| formula | symmetry | theory | bandgap calculated with spin–orbit coupling (SOC) [eV] |
|---|---|---|---|
| Cu2Ga5Zn7Al2 | #44 | ML-r²SCAN | 0.0 |